HfMnCu4Zn2 in Pmm2 / ML-r²SCAN / largest spin moment within a sphere: 3.81 μB
Ga2Cr2Na2Te4Se9 in Fdd2, orthorhombic / ML-HSE / estimated least direct gap with spin-orbit coupling: 1.17 eV
silver scandium platinum oxide (AgScPt2O6) in Pnma, orthorhombic / ML-r²SCAN / estimated least direct gap: 1.31 eV
hafnium carbonate in C2/c, monoclinic / ML-r²SCAN shifted to the HSE06 gap / efficiency of an ideal solar cell 0.5 μm thick by direct absorption: 0.0 %